Surrogate-model predictions

the monoclinic MoTe2(001)/orthorhombic LiC(011) interface was studied in ML-estimated r2SCAN+rVV10 (remark: this method failed a lab check: work of separation), where its work of separation equals 0.33 J/m². the cubic Ni(111)/hexagonal GaS(0001) interface was studied in ML-estimated r2SCAN+rVV10 (remark: this method failed a lab check: work of separation), where its work of separation equals 0.99 J/m². Within ML-estimated r2SCAN+rVV10, the tetragonal Nb3B2(100)/hexagonal CuS(0001) interface is found to have a work of separation of 4 J/m². a film of Cu(111) on PbF2(110) was studied in ML-estimated r2SCAN+rVV10 (remark: this method failed a lab check: a work of adhesion's change between two substrates), where its work of separation equals 0.51 J/m². the cubic Ag(110)/tetragonal TiGa3(101) interface was studied in ML-estimated r2SCAN+rVV10, where its work of separation equals 2.16 J/m². Within ML-estimated r2SCAN+rVV10, the monoclinic Ta2O5(100)/rhombohedral Al2O3(0001) interface is found to have a work of separation of 1.19 J/m². Pnnm CuSe2(001) on Pna21 ZnSiN2(120) was studied in ML-estimated r2SCAN+rVV10 (remark: this method failed a lab check: work of separation), where its work of separation equals 1.18 J/m². the hexagonal TaB2(10-11)/tetragonal MoSi2(001) interface was studied in ML-estimated r2SCAN+rVV10, where its work of separation equals 2.63 J/m². I4/mmm ZrH2(101) on Fd-3m Si(110) was studied in ML-estimated r2SCAN+rVV10 (remark: this method failed a lab check: work of separation), where its work of separation equals 2.17 J/m². Within ML-estimated r2SCAN+rVV10, the hexagonal MoSe2(0001)/cubic CeO2(111) interface is found to have a work of separation of 0.4 J/m². the tetragonal CdZnTe2(112) [zincblende (110)]/tetragonal CuAlTe2(001) interface was studied in ML-estimated r2SCAN+rVV10, where its work of separation equals 0.42 J/m². Within ML-estimated r2SCAN+rVV10, the hexagonal Pt2Si3(0001)/orthorhombic PdGe(111) interface is found to have a work of separation of 2.44 J/m². Within ML-estimated r2SCAN+rVV10, the hexagonal YCo5(10-10)/tetragonal TiAl3(101) interface is found to have a work of separation of 4.56 J/m². Within ML-estimated r2SCAN+rVV10, Fm-3m PtIn2(111) on P63/mmc Nb2GaC(0001) is found to have a work of separation of 3 J/m². Within ML-estimated r2SCAN+rVV10, the tetragonal TiGa3(001)/cubic TiN(100) interface is found to have a work of separation of 1.82 J/m². the orthorhombic SrRuO3(010)/hexagonal ScB2(11-20) interface was studied in ML-estimated r2SCAN+rVV10, where its work of separation equals 3.39 J/m².